Estimated by a model fitted to DFT

Task: estimate the estimated DFT-HSE06 result for the F–vacancy pair moving on the Se sublattice in ZnSe [F$\bar{4}$3m, no. 216] (zinc-blende, q=+3).
Answer: migration barrier 1.62 eV

Task: estimate the estimated DFT-r2SCAN result for migration of the Sn interstitial in LaAlO$_3$ [R$\bar{3}$c, no. 167] (rhombohedral, q=+2).
Answer: migration barrier 1.47 eV

Q: What does ML-predicted DFT-HSE06 give for migration of the B interstitial in Y$_2$O$_3$ [Ia$\bar{3}$, no. 206] (bixbyite, q=-1)?
A: The migration barrier is 1.65 eV.

Task: estimate the surrogate DFT-HSE06 result for migration of the Zr interstitial in GaSb [F$\bar{4}$3m, no. 216] (zinc-blende, q=0).
Answer: migration barrier 1.38 eV

Q: What does estimated DFT-HSE06 give for migration of the Pt interstitial in ZrO$_2$ [P4$_2$/nmc, no. 137] (tetragonal, q=0)?
A: The migration barrier is 1.51 eV.

Q: What does ML-predicted DFT-HSE06 give for migration of the Co interstitial in SiC [F$\bar{4}$3m, no. 216] (3C, q=+3)?
A: The migration barrier is 3.57 eV.

Task: estimate the ML-predicted DFT-r2SCAN result for the Mo–vacancy pair moving on the C sublattice in TaC [Fm$\bar{3}$m, no. 225] (rock-salt).
Answer: migration barrier 4.15 eV

Task: estimate the surrogate DFT-HSE06 result for Sn migration by the interstitial mechanism in LiTaO3 [R3c] (rhombohedral, charge 0).
Answer: migration barrier 0.87 eV

Q: What does estimated DFT-r2SCAN give for migration of the As interstitial in GeO$_2$ [P4$_2$/mnm, no. 136] (rutile, q=+1)?
A: The migration barrier is 0.93 eV.

Q: What does ML-estimated DFT-r2SCAN give for migration of the Ag interstitial in MgO [Fm$\bar{3}$m, no. 225] (rock-salt, q=+2)?
A: The migration barrier is 0.82 eV.

Task: estimate the ML-predicted DFT-r2SCAN result for migration of the N interstitial in AlAs [F$\bar{4}$3m, no. 216] (zinc-blende, q=+1).
Answer: migration barrier 1.61 eV

Task: estimate the ML-DFT-HSE06 result for migration of the Pd interstitial in AlN [P6$_3$mc, no. 186] (wurtzite, q=+2).
Answer: migration barrier 1.58 eV